Compound, Symmetry, System, Functional, Remark, Result
Zr4Mo (120) surface, "I4/m, No. 87", -, ML-r2SCAN, -, E_vac − E_F 3.5 eV
amorphous In0.66W0.15Ge0.11Mg0.08O1.74, -, -, ML-r²SCAN+rVV10, a learned potential made the glass, E 93 GPa
AgAl3As2O2, P-4m2, -, ML-r2SCAN, -, effective mass of electrons 0.26 m_0
SnTe, Pnma, "Te vacancy, in the growth that favours it most", ML-r²SCAN+rVV10 with HSE06 band edges, further charges may be stable, formation energy (E_F = E_g/2) 1.4 eV
monolayer GaSe/TiSe2 interface, -, -, ML-r²SCAN+rVV10 with HSE06 band edges, this method failed a lab check, φ_Bn 2.0 eV
LiBaAlF6, "C2/c, No. 15", -, ML-r2SCAN, -, high-frequency dielectric constant ε_∞ 2.0
SrPd8P2, "C2/m, No. 12", -, "ML-r²SCAN, from the Fermi surface", -, average plasma frequency 3.6 eV
NaAlZr2N4, "Cmcm, No. 63", -, an ML model of an optimally tuned hybrid, -, predicted band gap 2.2 eV
monolayer SnO/W (110) interface, -, -, ML-r²SCAN+rVV10, -, unrelaxed separation energy per unit area 1.9 J/m²
BaSr2Ta7Ga9, "P4/mmm, No. 123", "neutral missing gallium atom, Ga-rich", ML-r2SCAN, -, ΔE_f 1.9 eV
ordered BeS0.5Se0.5, "I-42d, No. 122", -, ML-r2SCAN, -, ε(0) 7
Ra2LaInS5, "Cmc21, No. 36", at 300 K, ML-r²SCAN+rVV10, -, κ_L (isotopically pure) 1.7 W/(m·K)